Zn₆Ge₃Ru₃PtRh₅ (Pmmm) was studied in ML-r²SCAN, where its 44 component of the elastic stiffness tensor in Voigt notation equals 89.6 GPa.
RhNb₂Si₂ (C2/m) was studied in ML-r²SCAN, where its 44 component of the elastic stiffness tensor in Voigt notation equals 122.1 GPa.
UNa₃I₂Cl₆ (C2/m) was studied in ML-r2SCAN+U+rVV10, where its 44 component of the elastic stiffness tensor in Voigt notation equals 6.3 GPa.
Ba4RaTe5 (I4/mmm) was studied in ML-r2SCAN+rVV10, where its 44 component of the elastic stiffness tensor in Voigt notation equals 6.7 GPa.
Within ML-r²SCAN, Mo2CrB2 (P4/mbm) is found to have a 44 component of the elastic stiffness tensor in Voigt notation of 225.8 GPa.
GaPd₂Mg₂ (C2/c) was studied in ML-r²SCAN, where its 44 component of the elastic stiffness tensor in Voigt notation equals 33.7 GPa.
Within ML-r²SCAN, PdNbSi (Pnma) is found to have a 44 component of the elastic stiffness tensor in Voigt notation of 103.9 GPa.
Nb2Sn2GePS2 (P31m) was studied in ML-r²SCAN, where its 44 component of the elastic stiffness tensor in Voigt notation equals 20.3 GPa.
Within ML-r2SCAN+U, Zn₄CoO₈ (C2/m) is found to have a 44 component of the elastic stiffness tensor in Voigt notation of 45.5 GPa.
Within ML-r²SCAN, La2CeCo4 (R-3m) is found to have a 44 component of the elastic stiffness tensor in Voigt notation of 12.2 GPa.
Pd₃MgPt₄ (P4/mmm) was studied in ML-r²SCAN, where its 44 component of the elastic stiffness tensor in Voigt notation equals 86.9 GPa.
RhTi₄N₂As (P6̄m2) was studied in ML-r²SCAN, where its 44 component of the elastic stiffness tensor in Voigt notation equals 104.4 GPa.